These calculated values have been blurred a little, so none is exact

Compound & System & Theory & Binding energy of the complex formed via Ti_In(+1) + O_i(+1) → Ti_In–O_i(+2) [eV] \\
\hline
bixbyite In2O3 & substitutional Ti on the In site and the O interstitial side by side & approximate HSE06 & 0.24 \\